Ga2Zr3Yb4As2O14 [C2/m] / ML-r²SCAN / shear modulus: 61 GPa